Task: estimate the ML-r²SCAN with HSE06 band edges result for Pt3Te4 on Ge(001) (remark: this method failed a lab check).
Answer: electron barrier 0.70 eV

Q: What does ML-r²SCAN with HSE06 band edges give for the interface between ZrVSi and In<sub>2</sub>AsP(001) (remark: this method failed a lab check)?
A: The electron barrier is -0.09 eV.

Q: What does ML-r²SCAN with HSE06 band edges give for the interface between gadolinium hexaboride and AlGaN<sub>2</sub>(0001) (remark: this method failed a lab check; 4f levels left out)?
A: The electron barrier is 0.60 eV.

Q: What does ML-r²SCAN with HSE06 band edges give for the interface between HfGe and boron arsenide (110) (remark: this method failed a lab check)?
A: The electron barrier is 1.38 eV.

Task: estimate the ML-r²SCAN with HSE06 band edges result for the interface between Y<sub>5</sub>Si<sub>3</sub> and 4H-SiC(000-1) (remark: this method failed a lab check).
Answer: electron barrier 2.01 eV

Q: What does ML-r²SCAN with HSE06 band edges give for the interface between CuAl and AlGaN<sub>2</sub>(000-1) (remark: this method failed a lab check)?
A: The electron barrier is 1.84 eV.

Task: estimate the ML-r²SCAN with HSE06 band edges result for the interface between TiFe<sub>2</sub>Ga and gallium nitride (10-10) (remark: this method failed a lab check).
Answer: electron barrier 0.75 eV

Task: estimate the ML-r²SCAN with HSE06 band edges result for Ti3Pt5 on AlGaN2(000-1) (remark: this method failed a lab check).
Answer: electron barrier 2.01 eV

Q: What does ML-r²SCAN with HSE06 band edges give for the interface between Ca<sub>5</sub>Sb<sub>3</sub> and O-terminated diamond(111) (remark: this method failed a lab check)?
A: The electron barrier is 3.91 eV.

Q: What does ML-r²SCAN with HSE06 band edges give for the interface between Zr<sub>5</sub>Si<sub>3</sub> and c-BN(001) (remark: this method failed a lab check)?
A: The electron barrier is 3.13 eV.

Q: What does ML-r²SCAN with HSE06 band edges give for the interface between Mg<sub>2</sub>Au and silicon(111) (remark: this method failed a lab check)?
A: The electron barrier is 0.60 eV.

Q: What does ML-r²SCAN with HSE06 band edges give for the interface between Fe<sub>3</sub>Ga and zinc oxide (0001) (remark: this method failed a lab check)?
A: The electron barrier is 0.06 eV.